Predictions of a model fitted to DFT for known or invented materials (not first-principles results):

I-42m Ag2ZnSnS4(001) on Pbcn Rh2O3(100) by ML-r2SCAN+rVV10 (remark: this method failed a lab check) => work of separation 1.57 J/m²
Pm-3m RuAl(110) on Fm-3m KF(100), fit 2 by ML-r2SCAN+rVV10 with HSE06 band edges (remark: this method failed a lab check) => electron barrier 3.05 eV
strontium pyrotantalate (Sr2Ta2O7) (Fd-3m, no. 227), at 300 K by ML-DFT (r2SCAN) => isotopically pure lattice thermal conductivity 3.5 W/(m K)
SrTb7Zn7Ge (Pm), neutral Tb vacancy, Tb-rich by ML-DFT (r2SCAN) => formation energy 2.10 eV
AlCu3Ge3Au2 (P31m) by ML-DFT (r2SCAN) => shear modulus 24.8 GPa
CaMg30CoO32 (P4/mmm) by ML-r2SCAN+U => electron effective mass 43 m_e
1L-BiOCl on a ZrTe2 electrode by ML-r2SCAN+rVV10 => unrelaxed work of separation 0.21 J/m²
GeSiS4 (I-4, no. 82), Ge-site Bi (Bi(Ge)) by ML-r2SCAN with HSE06 band edges (remark: further charges may be stable) => transition level above valence band (+1/0) 1.47 eV
film of R-3m CuAlO2(01-12) on P-3m1 HfTe2(0001) by ML-r2SCAN+rVV10 (remark: this method failed a lab check) => work of separation 0.42 J/m²
NiSiS3 (P2_1/c, no. 14) by ML-r2SCAN and r2SCAN+rVV10 => electronic permittivity 6.22
CsNaCo2Br8 (P1, no. 1) by ML-r2SCAN+U+rVV10 => electron effective mass 30 m_e
SrTiFe4Bi3O13 (P2_1/c, no. 14) by ML-r2SCAN+U => electron effective mass 4.1 m_e
Cs4La3Ti2In6Bi5 (P4/mmm, no. 123) by ML-DFT (r2SCAN) => shear modulus 13.1 GPa
Cr2Mn3Al(10-12) slab (P-3m1, no. 164) by ML-DFT (r2SCAN) => work function 4.52 eV
LaAlWO6 (P2_12_12_1, no. 19) by ML-r2SCAN+U => estimated band gap 3.79 eV
NbS3 (P-1), N on S's site by ML-DD-RSH-CAM (remark: further charges may be stable) => transition level above valence band (0/-1) 0.98 eV
TaNbSi2SbS (P4/nmm, no. 129) by ML-DFT (r2SCAN) => resistivity at 300 K 33.5 μΩ cm
Ta10Sb5As2I (Pm, no. 6) by ML-r2SCAN+rVV10 => shear modulus 51 GPa
GeSbSe (P222_1, no. 17) by ML-DD-RSH-CAM with spin-orbit coupling => estimated band gap 1.55 eV
Sc3Si5 (P-62m, no. 189) by ML-DFT-PBEsol => resistivity at 300 K 40.0 μΩ cm
KFeO (I4/mmm, no. 139) by ML-DFT (r2SCAN) => estimated band gap 0.62 eV
MgPtSn2(11-20) slab (R3m, no. 160) by ML-DFT (r2SCAN) => work function 4.23 eV
KSbTeO6 (P312) by ML-DFT (r2SCAN) => shear modulus 30.7 GPa
AgAsCl3F3 (P-3m1, no. 164) by ML-DFT (r2SCAN) => shear modulus 4.35 GPa
Pt3Sn(111) bonded to LaInO3(100) by ML-r2SCAN+rVV10 with HSE06 band edges => electron barrier 2.03 eV
Na2BaCrRe2B6P12 (Cm), temperature: 300 by ML-DFT (r2SCAN) => mean lattice thermal conductivity with one isotope of each element at 300 K by the Boltzmann equation in r2SCAN 13.4 W/(m K)
a-HfAgSiS (atomic ratio Hf:Ag:Si:S = 16:9:32:43) by ML-r2SCAN+rVV10 (remark: a learned potential made the glass) => formation energy -0.59 eV/atom
PrSc4Si7Pd3 (P-4m2, no. 115) by ML-DFT (r2SCAN) => formation energy -0.81 eV/atom
a-Al20.2Hf12.5Zr4O63.3 by ML-r2SCAN+rVV10 (remark: a learned potential made the glass) => Young's modulus 153 GPa
In0.5Al0.1875Ga0.3125As/Zn0.4375Mg0.5625S0.6875Te0.3125 heterojunction, coherently strained to (001)-oriented ZnSe by ML-HSE06 with spin–orbit coupling (remark: this method failed a lab check) => hole barrier from the first layer into the second 0.83 eV
MgZnSe2 (P-4m2, no. 115), Zn-site Cu (Cu(Zn)) by an ML model of the study of a defect (r2SCAN+rVV10, against HSE06's band edges) (remark: further charges may be stable) => defect's formation energy in mid-gap, under the growth that favours it 0.34 eV
Rb2IrOI5 (Pmma) by ML-r2SCAN+rVV10 => hole mass 1.14 m_e